Learned estimates of DFT results for possibly hypothetical materials.

YLu$_6$Ti$_3$Ni$_{11}$Ag$_3$ [P$\bar{3}$m1, trigonal]; ML-r²SCAN; Debye temperature: 266 K
Pd5BiSb [P4/mmm]; ML-r²SCAN; Debye temperature: 185 K
Ta2MnFe [P4/mmm]; ML-r²SCAN; Debye temperature: 376 K
Li2Cr3InHF19 [P31m]; ML-r2SCAN+U; Debye temperature: 358 K
Ba$_2$(Se$_2$O$_5$)(SeO$_3$) [P$\bar{1}$, triclinic]; ML-r²SCAN; Debye temperature: 212 K
V$_4$Cr$_2$P$_3$O$_{20}$ [P2$_1$/m, monoclinic]; ML-r2SCAN+U; Debye temperature: 633 K
MgOsZn [P4/nmm, tetragonal]; ML-r²SCAN; Debye temperature: 335 K
MoNi$_4$P [P$\bar{6}$2m, hexagonal]; ML-r²SCAN; Debye temperature: 453 K
Zn$_5$Ga$_3$ [I$\bar{4}$m2, tetragonal]; ML-r²SCAN; Debye temperature: 207 K
Ba$_2$Ni(PO$_4$)$_2$ [C2/c, monoclinic]; ML-r2SCAN+U; Debye temperature: 344 K
LaZn$_5$ [Cmmm, orthorhombic]; ML-r²SCAN; Debye temperature: 265 K
FeCu$_2$Ir$_4$ [I4/mmm, tetragonal]; ML-r²SCAN; Debye temperature: 372 K